Machine-learning estimates, not calculations

According to ML-estimated r2SCAN+rVV10, Pm-3m SrTl (110) on a Pnma NiSi (001) substrate has an ideal work of separation of 2 J/m².